These notes report only estimates from a machine-learned model of what the named methods would give, not calculations or measurements. Some random noise has been added.

At the ML-predicted HSE level, the binding energy (positive if they attract) (between neutral defects) for F replacing O next to a B interstitial in hexagonal La2O3 is 0.87 eV.
For the pair binding energy (neutral defects, positive means attraction) of a complex of a Nb-on-B substitution and an Y-on-B substitution in h-boron nitride (P63/mmc, hexagonal), ML-predicted HSE yields about 1.4 eV.
As for the Ga_B-Ru_i complex in cubic BAs, the binding energy (positive if they attract) (between neutral defects) with ML-predicted HSE comes out at 0.75 eV.
Evaluating the binding energy of the complex (positive means attraction) for neutral pair from neutral constituents for the Ta-As pair (Ta$_\text{Sn}$–As$_\text{Sn}$) in α-tin monoxide with ML-predicted HSE gives 0.5 eV.
The table lists the ML-predicted HSE binding energy (energy cost of separating the pair) for neutral defects for a carbon-on-phosphorus substitution paired with a tin-on-indium substitution (C(P)–Sn(In)) in ZB InP as 1.5 eV.
We report the ML-predicted HSE E_b for neutral defects (> 0 is attractive) for the Ta–Hf complex (Ta_{Si}–Hf_{i}) in tetragonal HfSiO4 (I41/amd) as about 0.3 eV.
For the binding energy (positive = bound) for neutral pair from neutral constituents of an As–B defect pair (As(Hf)–B(Hf)) in hafnium oxide (Pca21), ML-predicted HSE yields 3.92 eV.
Q: What is the ML-predicted HSE binding energy (positive if they attract) (between neutral defects) for the Br_{Te}-Mn_{i} complex in CdTe? A: 0.37 eV.
Based on ML-predicted HSE, the binding energy Eb (neutral pair from neutral constituents, positive means attraction) for a Ru–S defect pair (Ruᵢ–Sᵢ) in cubic yttrium(III) oxide (Ia3̄, #206) is estimated at 4.01 eV.
In the case of interstitial F next to interstitial O in monoclinic ZrO2 (P21/c), the association energy for neutral defects (positive means attraction) from ML-predicted HSE is about 0.5 eV.
Using ML-predicted HSE, we find that the E_bind (neutral pair from neutral constituents, positive means attraction) for a defect pair of substitutional Se on the As site and interstitial F (Se_As–F_i) in aluminium arsenide (AlAs) is 2.0 eV.
For a vacancy of Cu next to Ag on Cu's site in Cu2O (Pn-3m), the ML-predicted HSE pair binding energy (neutral pair from neutral constituents, energy released on pairing) is 0.1 eV.
ML-predicted HSE predicts the E$_b$ (isolated defects minus complex) for neutral pair from neutral constituents for a vacancy of Al next to a vacancy of Al in zinc-blende AlAs (F-43m) to be 1.9 eV.
Going by ML-predicted HSE, the Eb for neutral defects (positive if bound) for a nearest-neighbor S_i–Mn_i pair in 2H-WSe2 should be 1.43 eV.
For the association energy (positive means attraction) for neutral defects for a bismuth–calcium defect pair (Bi$_{O}$–Ca$_{Zr}$) in monoclinic ZrO$_{2}$ (P2$_{1}$/c), the ML-predicted HSE value is about 2.55 eV.
